Machine-learning estimates for materials that may not exist (not first-principles results)

Calculations on the (201) CsGaP₂ surface in Cmme, #67 with ML-DFT (r2SCAN) yield a VBM depth below vacuum of 3.24 eV.
Calculations on the interface between Ni (111) and BaO (001) with ML-r2SCAN+rVV10 with HSE06 band edges yield a Schottky barrier to the conduction band of 1.43 eV.